Surrogate-model predictions

According to ML-HSE06, the Sn_Hf-N_i pair in monoclinic HfO2 (remark: shallow levels aren't counted) has a -1/-3 level relative to the VBM of 3.67 eV.